These calculated values have been blurred a little, so none is exact.

With exchange and correlation described by approximate r2SCAN, the lowest energy found relative to the nearest pair (charge 0, 4.31 Å apart) for Hf on In's site next to N on O's site in bixbyite In2O3 (Ia-3) is 0.02 eV.
The approximate HSE06 prediction for the transition level above valence band (+1/0) of a vacant Ge site neighboring a B-on-Si substitution (Va_Ge–B_Si) in zincblende SiGe (alloy in an ordered configuration) (remark: B_Si–v_Ge(+1) can rearrange into a lower defect; B_Si–v_Ge(0) can rearrange into a lower defect; at or just beyond a band edge in HSE06) is -0.06 eV.
The segregation energy (from the interior of Si) obtained with approximate r2SCAN for substitutional Se on Ge or Si sites at the Si/Si₀.₇₅Ge₀.₂₅(001) heterointerface (incorporated dose: 1.66x10^14 at/cm2) (remark: the alloy is an ordered stand-in) is 0.0 eV.
With exchange and correlation described by approximate r2SCAN, the lowest energy found relative to the nearest pair (charge +2, 3.85 Å apart) for a Si-on-Al substitution neighboring a Hf-on-Al substitution (Si_Al–Hf_Al) in sapphire (Al₂O₃) is 0.17 eV.
Note that the approximate HSE06 binding energy (positive if they attract) (between neutral defects) for a Ga-on-Mg substitution neighboring a B-on-Mg substitution (Ga_Mg–B_Mg) in rocksalt MgO is 1.50 eV.
The approximate HSE06 binding energy (positive if they attract) (between neutral defects) for a Sn-on-Hf substitution neighboring a La-on-Hf substitution (Sn_Hf–La_Hf) in monoclinic HfO₂ is about 0.35 eV.
The approximate HSE06 with spin–orbit coupling (Ansatz) data give the segregation energy from the bulk for P_Si at the a-Ti₀.₅₀Si₀.₅₀/Si contact (sample 17, plane 2, site 4, neighbours: 3 Ti, 3 Si) as about -0.6 eV.
At the approximate r2SCAN level, the top of the highest hop in which the guest moves for Al migration by the vacancy mechanism in BN (F-43m, zinc-blende, on B's site, paired with a vacancy of B, charge -3) is about 0.37 eV.
For a system consisting of an interfacial Te_Ge or Te_Si defect in the Ge/Si(001) heterostructure (incorporated dose: 1.69x10^14 at/cm2), the approximate HSE06 segregation energy (from the interior of Si) is 0.00 eV.
Note on the junction between Al₀.₁₈₇₅Ga₀.₈₁₂₅As₀.₄₃₇₅P₀.₅₆₂₅ and GaAs grown on GaAs(001): hole barrier from the first layer into the second with approximate HSE06 with spin–orbit coupling is -0.30 eV.
In the approximate PBE0 description of H at an interstitial site neighboring a La-on-Hf substitution (Hᵢ–La_Hf) in ferroelectric orthorhombic HfO₂, the transition level above valence band (0/-2) is about 4.37 eV.
Modelling H at an interstitial site neighboring a F-on-O substitution (Hᵢ–F_O) in zincite (ZnO) (remark: F_O–H_i(+2) is lower with its parts further apart) with approximate HSE06, one finds that the transition level below conduction band (+2/0) is 0.24 eV.
We report the approximate r2SCAN with HSE06 band edges hole barrier for a TaSi₂/Si(111) stack, with In segregation (remark: this method failed its lab check) as 0.77 eV.
The segregation energy (from the interior of Si) that approximate r2SCAN assigns to S incorporated on Ge or Si sites at the boundary between the Si₀.₇₅Ge₀.₂₅ layer and the underlying Si(001) (incorporated dose: 0.84x10^14 at/cm2) (remark: the alloy is an ordered stand-in) is -0.06 eV.
Checked the approximate r2SCAN+rVV10 with HSE06 band edges electron barrier from the lower sheet into the upper for a CdI₂/MoSSe van der Waals heterostructure and got -0.18 eV.
Modelling the junction between Ag₀.₅Na₀.₅NbO₃ and CaTi₀.₅Sn₀.₅O₃ grown on SrTiO₃(001) (remark: this method failed a lab check: barrier for electrons) with approximate dielectric-dependent hybrid with spin–orbit coupling, one finds that the electron barrier from the first layer into the second is about 1.45 eV.
Applied to a Hf-on-In substitution neighboring a F-on-O substitution (Hf_In–F_O) in c-In₂O₃, approximate HSE06 gives the binding energy (positive if they attract) (Fermi level at the host's own trapped hole's level) as about -0.50 eV.
With the approximate HSE06 functional, the metastable transition level above valence band (+1/0) for H at an interstitial site neighboring a Si-on-Hf substitution (Hᵢ–Si_Hf) in HfZrO₄ (#7, alloy in an ordered configuration) works out to about 4.9 eV.
